Surrogate-model predictions

| compound | case | theory | pair binding energy for a Fermi level at mid-gap [eV] |
|---|---|---|---|
| corundum (Al2O3) | nearest-neighbour configuration of one Zr atom in place of a host Al atom and substitutional Y on the Al site | surrogate HSE06 | 0.19 |